{"compound": "Ge–As–Te glass (21 at.% Ge, 14 at.% As and 65 at.% Te)", "method": "ML-r²SCAN+rVV10", "remark": "a learned potential made the glass", "Young's modulus [GPa]": 20.2}
{"compound": "Si-W-O-N glass (cation ratio Si:W = 80:20, N/(N+O) = 0.29)", "method": "an ML model of a learned potential", "density [g/cm³]": 3.43}
{"compound": "MoZn2Al", "space_group": "P4/mmm", "method": "ML-r²SCAN", "plasma frequency [eV]": 5.08}
{"compound": "Sn(100) on S-ended Ti2SC(0001) (211 MAX structure)", "method": "ML-r²SCAN+rVV10", "remark": "this method failed a lab check", "work of separation [J/m²]": 1.07}
{"compound": "Hf-Mg-Al-O-N glass (cation ratio Hf:Mg:Al = 84:12:4, N/(N+O) = 0.27)", "method": "ML-r²SCAN+rVV10", "remark": "a learned potential made the glass", "density [g/cm³]": 9.11}
{"compound": "Ti4NbC3Sb2", "space_group": "I4/mmm", "system": "(001) surface", "method": "ML-r²SCAN", "work function [eV]": 5.00}
{"compound": "GdY₃O₆", "space_group": "C2", "method": "ML-r²SCAN", "electronic permittivity": 3.81}
{"compound": "face-centered cubic Rh", "system": "Mo at infinite dilution", "method": "ML-r²SCAN", "heat of solution from its element [eV]": -1.04}